Machine-learning estimates, not calculations

Compound & Functional & Work of separation (WoS) [J m⁻²] \\
\hline
Pm-3m ScRh3(110) on Fd-3m NdPt2(110) & ML-estimated r2SCAN+rVV10 & 4.16 \\